* V<sub>2</sub>Si<sub>3</sub> [C2/m]: ML-r²SCAN rigidity modulus 127 GPa
* FeTaO<sub>2</sub> [P-6m2]: ML-r²SCAN estimated electronic band gap 0.00 eV
* Y3PdAu [Pmc21], (120) surface: ML-RPBE RPBE E<sub>ad</sub>(OOH) 1.20 eV
* Tl2UCl5F [Cm]: ML-r2SCAN+U hole mass 21.4 m_0
* β-Ga<sub>2</sub>O<sub>3</sub>(-201) with a RhSn<sub>2</sub> overlayer: ML-r²SCAN interfacial energy per unit area (γ<sub>int</sub>) 1.19 J/m²
* amorphous Se<sub>0.63</sub>Ge<sub>0.29</sub>Te<sub>0.08</sub>: ML-r²SCAN (remark: a learned potential made the glass) static dielectric constant ε<sub>0</sub> 8.9
* Li<sub>4</sub>WO<sub>5</sub> [P-1], vanadium-for-Li substitution, in the growth that favours it most: ML-r2SCAN with HSE06 band edges (remark: further charges may be stable) ΔH<sub>f</sub> (E<sub>F</sub> = E<sub>VBM</sub> + E<sub>g</sub>/2) -1.75 eV
* amorphous Se<sub>0.79</sub>Ga<sub>0.17</sub>Si<sub>0.04</sub>: ML-r2SCAN+D3 (remark: a learned potential made the glass) E<sub>form</sub> -0.23 eV per atom
* Sn<sub>2</sub>Ta<sub>2</sub>O<sub>7</sub> [Cmc2<sub>1</sub>], (041) surface: ML-r2SCAN+rVV10 surface energy σ 0.87 J/m²
* Be8O7S [F-43m], neutral Be vacancy, Be-rich: ML-r²SCAN defect formation enthalpy ΔH<sub>f</sub> 7.01 eV
* MoCuO<sub>4</sub> [P-1], at 300 K: ML-r²SCAN phonon thermal conductivity of the isotopically pure crystal 4.7 W m⁻¹ K⁻¹
* CuTi<sub>16</sub>S<sub>32</sub> [R3m]: ML-HSE06 estimated electronic band gap 0.00 eV